| formula | space group | system | theory | remark | result |
|---|---|---|---|---|---|
| osmium (0001)–ML phosphorene interface | - | - | ML-r²SCAN+rVV10 with HSE06 band edges | this method failed a lab check | n-type Schottky barrier height 0.45 eV |
| Rb2NaNbS4 | Fddd | Na on Nb's site | ML-HSE06 | further charges may be stable | acceptor ionization energy (0/-1) 1.79 eV |
| MgGeBi₂O₆ | P2₁ | T/K = 300 | ML-r²SCAN+U | - | lattice thermal conductivity κ_pure of isotopically pure material 1.98 W/(m·K) |
| PuPd2Mg2 | I4/mmm | - | ML-r2SCAN | - | estimated energy band gap 0.00 eV |
| InAlSb2 | R3m | Sn on In's site | ML-r²SCAN with HSE06 band edges | further charges may be stable | acceptor ionization energy (0/-1) 1.16 eV |
| Nb2In | P-3m1 | (10-10) surface | ML-r2SCAN | - | surface energy σ 1.91 J m-2 |
| CsK₃ZnAsP | R3m | - | ML-r2SCAN | - | bulk elastic modulus 16.1 GPa |
| CuZn(110) on BeO(10−10) (wurtzite structure) | - | - | ML-r²SCAN+rVV10 | this method failed a lab check | ideal work of separation (W_sep) 0.54 J m-2 |
| PdAuZn | I4mm | - | ML-r2SCAN | - | plasma frequency 7.67 eV |
| SrZrO3/K0.5Na0.5Ta0.5Nb0.5O3 on PbTiO3(001) | - | - | an ML model of a dielectric-dependent hybrid + SOC | this method failed a lab check | conduction band step from SrZrO₃ to K₀.₅Na₀.₅Ta₀.₅Nb₀.₅O₃ -2.16 eV |
| K₂NaRhCl₆ | P-3m1 | - | ML-r²SCAN and r²SCAN+rVV10 | - | static dielectric constant ε0 5.58 |
| Be₂In₂GaNi₂(001) surface | P4mm | - | ML-r2SCAN | - | surface energy σ 0.68 J m-2 |
| interface of Al₀.₁₂₅Ga₀.₈₇₅As with GaAs₀.₄₃₇₅P₀.₅₆₂₅ grown on GaAs(110) | - | - | ML-HSE06 + SOC | this method failed a lab check | valence band step from GaAs₀.₄₃₇₅P₀.₅₆₂₅ to Al₀.₁₂₅Ga₀.₈₇₅As 0.11 eV |
| interface between cobalt distannide and silicon (111) | - | - | ML-r²SCAN with HSE06 band edges | this method failed a lab check | n-type Schottky barrier height 0.60 eV |
| largely disordered Ca₃Mo electrode on a-Al₂O₃, with 2 O/nm² at the interface | - | - | ML-r2SCAN | a learned potential made the glass | unrelaxed work of separation 3.30 J m-2 |
| TaV₈Cu₁₉ | P3m1 | - | ML-r2SCAN | - | bulk elastic modulus 159 GPa |
| amorphous Mg30Ge28Sb22Si20 oxide | - | - | ML-r²SCAN+rVV10 | a learned potential made the glass | formation energy per atom -2.24 eV atom⁻¹ |
| PdPt₅ | F-43m | - | ML-r2SCAN | - | formation energy 0.04 eV atom⁻¹ |
| dicobalt boride | P-3m1 | B_Co–Co_B double antisite, charge: 0 | ML-r2SCAN | - | formation energy of a close antisite pair 3.13 eV |
| Ta₃Nb₂Cr₅C₁₀ | R-3m | - | ML-r2SCAN | - | elastic shear modulus 188 GPa |
| strontium tantalum oxynitride | Cc | - | ML-r2SCAN | without LO-TO splitting | ω_max(Γ) 983 cm-1 |
| a-S₀.₈₆Ge₀.₀₈Si₀.₀₆ | - | - | an ML model of a learned potential | - | dens. 2.00 g/cm³ |
| SrCuO₂ | P4/mmm | neutral vacancy on the Sr sublattice, under strontium-rich conditions | ML-r2SCAN | - | defect formation enthalpy ΔHf 7.76 eV |
| CaGaH₅ | Imm2 | - | ML-r2SCAN | without LO-TO splitting | ω_max(Γ) 1869 cm-1 |